## RbZn(HSeO3)2F (P2/c)
ML-r2SCAN results
vibrational Helmholtz free energy at 50 K: 96.3 meV per atom

## Ge₄H₁₄MnCl₈O₆ (#2)
ML-r²SCAN+rVV10 results
vibrational Helmholtz free energy at 50 K: 148.6 meV per atom

## SiN2 (Pa-3)
ML-r2SCAN results
vibrational Helmholtz free energy at 50 K: 124.6 meV per atom

## SrCa₂O₃ (#164)
ML-r²SCAN+rVV10 results
vibrational Helmholtz free energy at 50 K: 50.6 meV per atom

## LiSr₃PaN₄ (#52)
ML-r2SCAN results
vibrational Helmholtz free energy at 50 K: 49.2 meV per atom

## NaTbTe2 (R-3m)
ML-r²SCAN+rVV10 results
vibrational Helmholtz free energy at 50 K: 18.1 meV per atom

## CrMoO₃ (#14)
ML-r²SCAN+U results
vibrational Helmholtz free energy at 50 K: 70.3 meV per atom

## Cu₃Al₄SbSe₆ (#146)
ML-r²SCAN+rVV10 results
vibrational Helmholtz free energy at 50 K: 33.7 meV per atom